{"compound": "MnP4O12", "space_group": "Pbcn, #60", "method": "ML-r²SCAN", "effective mass of holes [m0]": 12.9}
{"compound": "C17H12ClPO5", "space_group": "P-1, #2", "method": "ML-r2SCAN+rVV10", "effective mass of holes [m0]": 10.6}